At room temperature the ML-estimated static relative permittivity of CuBr2Cl is approximately 7.8. At room temperature the ML-estimated static relative permittivity of V2Ni0.03Cd0.97O6 is approximately 12.9. At room temperature the ML-estimated static relative permittivity of Rb4CdF6 is approximately 6.4. At room temperature the ML-estimated static relative permittivity of Sc2H6Si3S12 [No. 161] is approximately 6.2.